an ML model of a dielectric-dependent hybrid + spin-orbit coupling gives the β-(Al0.25Ga0.75)2O3–β-Al0.5In0.25Ga1.25O3 heterointerface (substrate: β-Al0.25In0.25Ga1.5O3(010)) (remark: this method failed a lab check) a conduction band offset (β-Al0.5In0.25Ga1.25O3 relative to β-Al0.5Ga1.5O3) of -0.22 eV.

an ML model of a dielectric-dependent hybrid + spin-orbit coupling predicts that the PbZr0.25Sn0.75O3–Ba0.5Pb0.5TiO3 heterointerface (substrate: SrTiO3(001)) (remark: this method failed a lab check) has a conduction band offset (Ba0.5Pb0.5TiO3 relative to PbZr0.25Sn0.75O3) of -0.55 eV.

an ML model of a dielectric-dependent hybrid + spin-orbit coupling predicts that the β-Al0.75In0.5Ga0.75O3–β-Al0.25In0.25Ga1.5O3 heterointerface (substrate: β-AlGaO3(010)) (remark: this method failed a lab check) has a conduction band offset (β-Al0.25In0.25Ga1.5O3 relative to β-Al0.75In0.5Ga0.75O3) of 0.09 eV.

an ML model of a dielectric-dependent hybrid + spin-orbit coupling predicts that YSc0.75In0.25O3/La0.5Bi0.5TmO3 on LaScO3(001) (remark: this method failed a lab check) has a conduction band offset (La0.5Bi0.5TmO3 relative to YSc0.75In0.25O3) of -1.54 eV.

an ML model of a dielectric-dependent hybrid + spin-orbit coupling gives the NaTaO3–BiScO3 heterointerface (substrate: BiGaO3(001)) (remark: this method failed a lab check) a conduction band offset (BiScO3 relative to NaTaO3) of 0.27 eV.

an ML model of a dielectric-dependent hybrid + spin-orbit coupling predicts that the β-(Al0.625Ga0.375)2O3–β-Al0.5In0.25Ga1.25O3 heterointerface (substrate: β-Al0.5In0.25Ga1.25O3(001)) (remark: this method failed a lab check) has a conduction band offset (β-Al0.5In0.25Ga1.25O3 relative to β-Al1.25Ga0.75O3) of -0.88 eV.

an ML model of a dielectric-dependent hybrid + spin-orbit coupling predicts that the Sr0.5Ca0.5Zr0.5Ti0.5O3–CaSn0.5Ge0.5O3 heterointerface (substrate: KTaO3(001)) (remark: this method failed a lab check) has a conduction band offset (CaSn0.5Ge0.5O3 relative to Sr0.5Ca0.5Zr0.5Ti0.5O3) of -0.68 eV.

an ML model of a dielectric-dependent hybrid + spin-orbit coupling predicts that the PbHf0.25Ti0.75O3–KTa0.25Nb0.75O3 heterointerface (substrate: NdScO3(001)) (remark: this method failed a lab check) has a conduction band offset (KTa0.25Nb0.75O3 relative to PbHf0.25Ti0.75O3) of -0.34 eV.

an ML model of a dielectric-dependent hybrid + spin-orbit coupling predicts that the β-(In0.125Ga0.875)2O3–β-Al0.5In0.5GaO3 heterointerface (substrate: β-Al0.5In0.25Ga1.25O3(010)) (remark: this method failed a lab check) has a conduction band offset (β-Al0.5In0.5GaO3 relative to β-In0.25Ga1.75O3) of 0.13 eV.

an ML model of a dielectric-dependent hybrid + spin-orbit coupling gives the KTaO3–SrSn0.5Ti0.5O3 heterointerface (substrate: SrSnO3(001)) (remark: this method failed a lab check) a conduction band offset (SrSn0.5Ti0.5O3 relative to KTaO3) of 1.15 eV.

an ML model of a dielectric-dependent hybrid + spin-orbit coupling predicts that BaZrO3/PbHfO3 on Ba0.5Pb0.5Hf0.5Ti0.5O3(001) (remark: this method failed a lab check) has a conduction band offset (PbHfO3 relative to BaZrO3) of -0.76 eV.

an ML model of a dielectric-dependent hybrid + spin-orbit coupling gives the Ba0.5Sr0.5HfO3–SrZrO3 heterointerface (substrate: NaNbO3(001)) (remark: this method failed a lab check) a conduction band offset (SrZrO3 relative to Ba0.5Sr0.5HfO3) of -0.11 eV.

an ML model of a dielectric-dependent hybrid + spin-orbit coupling predicts that the K0.5Ag0.5SbO3–PbZr0.5Sn0.5O3 heterointerface (substrate: SrTiO3(001)) (remark: this method failed a lab check) has a conduction band offset (PbZr0.5Sn0.5O3 relative to K0.5Ag0.5SbO3) of 2.41 eV.

an ML model of a dielectric-dependent hybrid + spin-orbit coupling gives the β-(Al0.25Ga0.75)2O3–β-Al0.75In0.25GaO3 heterointerface (substrate: β-Al0.75Ga1.25O3(001)) (remark: this method failed a lab check) a conduction band offset (β-Al0.75In0.25GaO3 relative to β-Al0.5Ga1.5O3) of 0.00 eV.

an ML model of a dielectric-dependent hybrid + spin-orbit coupling predicts that the NaTa0.5Nb0.5O3–Ba0.5Sr0.5HfO3 heterointerface (substrate: KTaO3(001)) (remark: this method failed a lab check) has a conduction band offset (Ba0.5Sr0.5HfO3 relative to NaTa0.5Nb0.5O3) of 2.09 eV.

an ML model of a dielectric-dependent hybrid + spin-orbit coupling gives the La0.5Bi0.5GaO3–KTaO3 heterointerface (substrate: LaSc0.25In0.75O3(001)) (remark: this method failed a lab check) a conduction band offset (KTaO3 relative to La0.5Bi0.5GaO3) of -0.76 eV.

an ML model of a dielectric-dependent hybrid + spin-orbit coupling gives the β-Al0.5In0.25Ga1.25O3–β-AlIn0.25Ga0.75O3 heterointerface (substrate: β-AlGaO3(010)) (remark: this method failed a lab check) a conduction band offset (β-AlIn0.25Ga0.75O3 relative to β-Al0.5In0.25Ga1.25O3) of 0.42 eV.

an ML model of a dielectric-dependent hybrid + spin-orbit coupling predicts that the PbSnO3–SrZr0.25Hf0.75O3 heterointerface (substrate: PrScO3(001)) (remark: this method failed a lab check) has a conduction band offset (SrZr0.25Hf0.75O3 relative to PbSnO3) of 2.18 eV.

an ML model of a dielectric-dependent hybrid + spin-orbit coupling gives the β-Al0.5In0.5GaO3–β-AlIn0.5Ga0.5O3 heterointerface (substrate: β-Al0.25Ga1.75O3(010)) (remark: this method failed a lab check) a conduction band offset (β-AlIn0.5Ga0.5O3 relative to β-Al0.5In0.5GaO3) of 0.15 eV.

an ML model of a dielectric-dependent hybrid + spin-orbit coupling gives the β-Al0.75In0.5Ga0.75O3–β-(Al0.25Ga0.75)2O3 heterointerface (substrate: β-Al0.25Ga1.75O3(010)) (remark: this method failed a lab check) a conduction band offset (β-Al0.5Ga1.5O3 relative to β-Al0.75In0.5Ga0.75O3) of 0.57 eV.

an ML model of a dielectric-dependent hybrid + spin-orbit coupling predicts that the SrZr0.75Ti0.25O3–Ba0.5Pb0.5HfO3 heterointerface (substrate: PbHfO3(001)) (remark: this method failed a lab check) has a conduction band offset (Ba0.5Pb0.5HfO3 relative to SrZr0.75Ti0.25O3) of 0.33 eV.

an ML model of a dielectric-dependent hybrid + spin-orbit coupling gives the SrSn0.25Ti0.75O3–NaTa0.75Nb0.25O3 heterointerface (substrate: BaHf0.25Ti0.75O3(001)) (remark: this method failed a lab check) a conduction band offset (NaTa0.75Nb0.25O3 relative to SrSn0.25Ti0.75O3) of -0.08 eV.

an ML model of a dielectric-dependent hybrid + spin-orbit coupling gives Ba0.5Pb0.5HfO3/Ba0.5Pb0.5ZrO3 on Ba0.5Sr0.5Zr0.75Sn0.25O3(001) (remark: this method failed a lab check) a conduction band offset (Ba0.5Pb0.5ZrO3 relative to Ba0.5Pb0.5HfO3) of 0.11 eV.

an ML model of a dielectric-dependent hybrid + spin-orbit coupling predicts that the BiScO3–Sr0.5Ca0.5HfO3 heterointerface (substrate: SrTiO3(001)) (remark: this method failed a lab check) has a conduction band offset (Sr0.5Ca0.5HfO3 relative to BiScO3) of 1.60 eV.

an ML model of a dielectric-dependent hybrid + spin-orbit coupling predicts that the LaScO3–CaZr0.5Ti0.5O3 heterointerface (substrate: SrTiO3(001)) (remark: this method failed a lab check) has a conduction band offset (CaZr0.5Ti0.5O3 relative to LaScO3) of -1.77 eV.

an ML model of a dielectric-dependent hybrid + spin-orbit coupling predicts that the β-Ga2O3–β-(Al0.75In0.25)2O3 heterointerface (substrate: β-Al0.75In0.25GaO3(−201)) (remark: this method failed a lab check) has a conduction band offset (β-Al1.5In0.5O3 relative to β-Ga2O3) of 1.02 eV.

an ML model of a dielectric-dependent hybrid + spin-orbit coupling predicts that the β-(Al0.125Ga0.875)2O3–β-Ga2O3 heterointerface (substrate: β-AlGaO3(010)) (remark: this method failed a lab check) has a conduction band offset (β-Ga2O3 relative to β-Al0.25Ga1.75O3) of -0.27 eV.

an ML model of a dielectric-dependent hybrid + spin-orbit coupling gives BiAl0.25Sc0.75O3/BiYO3 on SrTiO3(001) (remark: this method failed a lab check) a conduction band offset (BiYO3 relative to BiAl0.25Sc0.75O3) of 0.55 eV.

an ML model of a dielectric-dependent hybrid + spin-orbit coupling predicts that the NaTaO3–Ba0.5Pb0.5ZrO3 heterointerface (substrate: Ba0.5Pb0.5HfO3(001)) (remark: this method failed a lab check) has a conduction band offset (Ba0.5Pb0.5ZrO3 relative to NaTaO3) of 1.01 eV.

an ML model of a dielectric-dependent hybrid + spin-orbit coupling predicts that the PbZr0.25Ti0.75O3–NaTa0.5Nb0.5O3 heterointerface (substrate: Ba0.5Pb0.5Sn0.5Ti0.5O3(001)) (remark: this method failed a lab check) has a conduction band offset (NaTa0.5Nb0.5O3 relative to PbZr0.25Ti0.75O3) of 0.09 eV.

an ML model of a dielectric-dependent hybrid + spin-orbit coupling predicts that the NaTa0.25Sb0.75O3–Sr0.5Ca0.5HfO3 heterointerface (substrate: PbHfO3(001)) (remark: this method failed a lab check) has a conduction band offset (Sr0.5Ca0.5HfO3 relative to NaTa0.25Sb0.75O3) of 3.07 eV.

an ML model of a dielectric-dependent hybrid + spin-orbit coupling gives β-Al1.5In0.25Ga0.25O3/β-Al1.25In0.25Ga0.5O3 on β-Al0.75Ga1.25O3(010) (remark: this method failed a lab check) a conduction band offset (β-Al1.25In0.25Ga0.5O3 relative to β-Al1.5In0.25Ga0.25O3) of -0.24 eV.